Estimated by a model fitted to DFT

compound, symmetry, case, method, remark, result
polar orthorhombic HfO2, Pca2_1, rhenium substituting for hafnium adjacent to the vanadium interstitial, ML-predicted HSE, -, binding energy (positive if they attract) (Re_Hf(+1) + vanadium_i(+1) → Re_Hf–vanadium_i(+2)) 0.5 eV
wurtzite AlN, P6_3mc, Ti_Al–Mn_i complex, estimated HSE, -, binding energy (positive if they attract) (Ti_Al(+1) + Mn_i(+1) → Ti_Al–Mn_i(+2)) -0.12 eV
SiC, P63mc, "vanadium migration by the vacancy mechanism, 4H, on C's site, paired with a vacancy of C, charge +2", ML-predicted r²SCAN, -, migration barrier 5.07 eV
alpha-Al2O3, R-3c, Li on Al's site next to interstitial C, estimated HSE, -, binding energy (positive if they attract) (Fermi level at the conduction band's bottom) -1.12 eV
MgO, Fm-3m, Li_Mg–N_O complex, ML-predicted HSE, -, binding energy (positive if they attract) (Fermi level at the valence band's top) 2.49 eV
rutile SnO2, -, P_O–Co_i complex, ML-HSE, -, binding energy (positive if they attract) (P_O(+5) + Co_i(+2) → P_O–Co_i(+7)) -2.62 eV
beta-Ga2O3, -, Mo_Ga–O_i complex, surrogate HSE, shallow levels aren't counted, transition level above valence band (0/-1) 3.08 eV
diamond-cubic Ge, Fd-3m, copper interstitial adjacent to the vanadium interstitial, ML-estimated HSE, -, binding energy (positive if they attract) (Cu_i(+1) + vanadium_i(+1) → Cu_i–vanadium_i(+2)) 0.12 eV
GaAs, F-43m, "diffusion of the P_Ga-V_Ga complex, zinc-blende, q = -1", ML-estimated r²SCAN, -, migration barrier 2.72 eV
monoclinic ZrO2, -, Ta_Zr–Cl_i complex, ML-predicted HSE, shallow levels aren't counted, transition level above valence band (+2/+1) 2.19 eV
ZnGaInO4, P2/m, "As_Ga–Zr_In complex, ordered alloy phase", ML-predicted HSE, -, binding energy (positive if they attract) (between neutral defects) 0.15 eV
HfSiO4, I4_1/amd, "Ta_i migration, zircon-type, q = +4", estimated HSE, -, migration barrier 1.03 eV
diamond (C), -, As_C–F_i complex, surrogate HSE, -, binding energy (positive if they attract) (Fermi level at the valence band's top) 0.89 eV
zinc-blende SiGe, -, "Be_Si–Lu_Si complex, ordered alloy phase", ML-predicted HSE, -, binding energy (positive if they attract) (Be_Si(-2) + Lu_Si(+1) → Be_Si–Lu_Si(-1)) 0.73 eV
CuAu-I ordered GaInAs2, -, "B_In–Se_As complex, ordered alloy phase", surrogate HSE, -, binding energy (positive if they attract) (B_In(0) + Se_As(+1) → B_In–Se_As(+1)) -0.15 eV
2H-MoS2, P6_3/mmc, Al_Mo–Mn_i complex, estimated HSE, shallow levels aren't counted, transition level above valence band (0/-1) 0.65 eV
wurtzite ZnO, -, N_O–Cr_i complex, ML-estimated HSE, -, binding energy (positive if they attract) (N_O(0) + Cr_i(+3) → N_O–Cr_i(+3)) 1.19 eV
sinoite (Si2N2O), -, K_Si–V_N complex, ML-HSE, shallow levels aren't counted, transition level above valence band (0/-1) 2.28 eV
wurtzite GaN, P6_3mc, V_Ga–Cu_i complex, surrogate HSE, -, binding energy (positive if they attract) (between neutral defects) 5.36 eV
bixbyite In2O3, -, C_O–Ca_In complex, ML-HSE, shallow levels aren't counted, transition level above valence band (+5/+3) 2.01 eV
beta-Si3N4, P63/m, Ge on Si's site next to Na on Si's site, surrogate HSE, -, binding energy (positive if they attract) (between neutral defects) 0.21 eV
LaAlO3, R-3c, "Co migration by the interstitial mechanism, rhombohedral, charge +1", estimated r²SCAN, -, migration barrier 2.07 eV